Rough figures, taken from calculations and perturbed at random

compound, symmetry, case, method, result
ferroelectric orthorhombic HfO2, -, Ti_Hf-Zr_Hf pair, approximate DFT-HSE06, E_bind for Ti_Hf (q = -2) + Zr_Hf (q = 0) ⇌ (Ti_Hf–Zr_Hf) (q = -2) (isolated defects minus complex) -0.03 eV
α-quartz SiO2, -, "interstitial Be (Be_i) diffusion, q=+2", approximate DFT-r2SCAN, migration energy along [0 0 1] 0.75 eV
alpha-Al2O3, -, H_i-H_i pair, approximate DFT-HSE06, (2+/0) thermodynamic transition level above the valence band edge 3.87 eV
4H-SiC, "P6_3mc, #186", Ti_Si-V_C pair, approximate DFT-HSE06, (-/2-) thermodynamic transition level above the valence band edge 1.85 eV